# Neural-network predictions for possibly hypothetical materials (not simulated directly)

| Crystal | Space group | Case | Method | Remark | Result |
|---|---|---|---|---|---|
| Na₂Fe₄Sb₆TeO₄F₃₉ | P-1 | - | ML-r²SCAN+U and HSE06 | - | static dielectric constant 6.2 |
| Mg-Zn-Ag compound Mg₄Zn₃Ag₁₄ | C2 | - | ML-r²SCAN, quasi-harmonic to first order | - | mean linear thermal expansion at 300 K by r2SCAN 20 10⁻⁶/K |
| crystalline ZrV/ZrO₂ | - | - | ML-r2SCAN | a learned potential made the glass; this method failed a lab check | effective work function 3.6 eV |
| amorphous indium tin gallium oxide (In₀.₅₅Sn₀.₃₆Ga₀.₀₉O₁.₆₈) | - | - | ML-r2SCAN | a learned potential made the glass | static dielectric constant 15 |
| amorphous Sb5Ge16As5Se74 | - | - | ML-r²SCAN+D3 | a learned potential made the glass | formation energy -0.1 eV/atom |
| KTaO₃/Sr₀.₅Pb₀.₅Sn₀.₂₅Ti₀.₇₅O₃ interface, (001) orientation, at the in-plane lattice constant of SrTiO₃ | - | - | an ML model of a dielectric-dependent hybrid with spin–orbit coupling | this method failed a lab check | hole barrier from the first layer into the second -1.2 eV |
| lanthanum aluminum oxide (LaAlO₃) | Cmcm | Al on the La site | ML-r²SCAN with HSE06 band edges | further charges may be stable | transition level above valence band (0/-1) 5.4 eV |
| Ca(OH)Br(110) surface | Pnma | from the bulk band edges | ML-HSE06 | - | ionization potential 7.8 eV |
| AlGa2As3 | Cc | As on Al's site, in the growth that favours it most | ML-r²SCAN+rVV10 with HSE06 band edges | further charges may be stable | formation energy with Fermi level in mid gap 1.7 eV |
| Sr₂Ca₂GeS₅ | I4 | - | ML-r²SCAN and r²SCAN+rVV10 | - | electronic permittivity 5.5 |
| rubidium potassium technetium oxide (Rb₂KTcO₄) | I-4 | single Tc ↔ K site swap, charge: 0 | ML-r2SCAN | - | energy to exchange two nearby atoms 4.3 eV |
| rubidium platinum chloride (Rb₂PtCl₆) | Fm-3m | (111) surface plane, from the bulk band edges | ML-HSE06 | - | ionization potential 7.5 eV |
| Pd15In16 | Fm-3m | - | ML-r2SCAN | - | formation energy -0.5 eV per atom |
| PbZrₓTi₁₋ₓO₃ (x = 0.25)/SrZrₓTi₁₋ₓO₃ (x = 0.75) interface, (001) orientation, at the in-plane lattice constant of LaScO₃ | - | - | an ML model of a dielectric-dependent hybrid with spin–orbit coupling | this method failed a lab check | hole barrier from the first layer into the second 1.2 eV |
| Lu₉Sc₃Te₄P₈ | P-3m1 | - | ML-r2SCAN | - | predicted band gap 0.0 eV |
| Fe–Hf–B metallic glass (72 at.% Fe, 9 at.% Hf and 19 at.% B) | - | - | ML-r2SCAN | a learned potential made the glass | density 8.5 g/cm³ |
| Be₂SnSiP₄ | I-4 | Sn on the Si site, in the growth that favours it most | ML-r²SCAN with HSE06 band edges | further charges may be stable | formation energy with Fermi level in mid gap 0.3 eV |
| GaAs (110) covered by YS | - | - | ML-r²SCAN with HSE06 band edges | this method failed a lab check | electron barrier 0.8 eV |
| TaP₃Se₈ | P-4m2 | - | ML-r²SCAN+rVV10 | - | bulk modulus 21 GPa |
| barium aluminum oxide (BaAl₄O₇) | Pmn2₁ | Si substituting for Al | ML-r²SCAN with HSE06 band edges | further charges may be stable | transition level above valence band (+1/0) 5.8 eV |
| Fdd2 Sr3P4(110) on Fm-3m Na2S(111) | - | - | ML-r²SCAN+rVV10 with HSE06 band edges | - | valence offset (film less substrate) 1.7 eV |
| SrSi2AgRh3 | P4/mmm | - | ML-r²SCAN+rVV10 | - | bulk modulus 119 GPa |
| In0.125Ga0.875As/AlAs0.0625P0.9375 on GaAs(001) | - | - | ML-HSE06 with spin–orbit coupling | this method failed a lab check | electron barrier from the first layer into the second -0.2 eV |
| double perovskite Sr₂AlNbO₆ | - | at 300 K | ML-r2SCAN | - | isotopically pure lattice thermal conductivity 9 W/(m K) |
| Fe–Ga–Ta–C metallic glass (64 at.% Fe, 22 at.% Ga, 4 at.% Ta and 10 at.% C) | - | - | ML-r2SCAN | a learned potential made the glass; the modulus is about 15% above a fully relaxed glass's | Young's modulus 133 GPa |
| ZnₓCd₁₋ₓSe (x = 0.5625)/InP interface, (001) orientation, at the in-plane lattice constant of Hg₀.₀₆₂₅Cd₀.₉₃₇₅S | - | - | ML-HSE06 with spin–orbit coupling | this method failed a lab check | electron barrier from the first layer into the second 0.0 eV |
| CdGeAsP | Cc | Sb substituting for Ge | ML-r²SCAN with HSE06 band edges | further charges may be stable | transition level above valence band (0/-1) 1.2 eV |
| Cu3GaAl2Se6 | C2 | N on Se's site | ML-DD-RSH-CAM | further charges may be stable | transition level above valence band (0/-1) 0.8 eV |
| V₂Ni₆SnSe₂S₃ | P-1 | - | ML-r²SCAN+rVV10 | - | mean linear thermal expansion at 300 K 13 ppm/K |
| tin gold antimonide (Sn₂AuSb₃) | P-4m2 | - | ML-r2SCAN | - | shear modulus 18 GPa |
| palladium niobium sulfide (PdNb₄S₈) | P6₃/mmc | - | ML-r2SCAN | - | predicted band gap 0.0 eV |
| manganese cobalt molybdenum nitride (MnCo₃Mo₁₂N₈) | Imm2 | - | ML-r2SCAN | - | bulk modulus 304 GPa |